Estimates for ideal, clean interfaces

* TiAl₃ (112) with a TmMg (100) overlayer: surrogate r²SCAN+rVV10 work of separation (WoS) 2.58 J m⁻²
* GdAlO₃ (110) with a Ru (0001) overlayer: surrogate r²SCAN+rVV10 (remark: this method failed a lab check: work of separation) work of separation (WoS) 1.39 J m⁻²